According to an ML model of the study of adsorption in HSE06+D4 (starting from r²SCAN's structures), the (131) surface of La3Ni4Zn7 (space group C2/m) has an adsorption energy ΔE_O calculated with HSE06+D4 of -1.71 eV.
According to an ML model of the study of adsorption in HSE06+D4 (starting from r²SCAN's structures), the (100) face of Pd5Mg (space group Cmmm) has an adsorption energy ΔE_H calculated with HSE06+D4 of -0.81 eV.
According to ML-r²SCAN, the (010) face of Y2ScSi2Ni5B2 (space group Amm2) has an adsorption energy of H2O calculated with the r²SCAN functional of -1.12 eV.
According to an ML model of the study of adsorption in HSE06+D4 (starting from r²SCAN's structures), the (001) face of Ti4C5 (space group I4/m) has an adsorption energy ΔE_H calculated with HSE06+D4 of -0.97 eV.